Machine-learning estimates for materials that may not exist (not simulated directly)

LaCdAsTe(01-12) surface (P-3m1, trigonal); ML-r²SCAN+rVV10; surface energy σ 0.55 J m⁻²
In4TbSe3(100) surface (I4/mmm, tetragonal); ML-r²SCAN+rVV10; surface energy σ 0.42 J m⁻²
Ba8NiPd2(01-1) surface (C2/m, monoclinic); ML-r²SCAN+rVV10; surface energy σ 0.35 J m⁻²
Ba2AlNiO6(100) surface (Fm-3m, cubic); ML-DFT-r2SCAN; surface energy σ 0.83 J m⁻²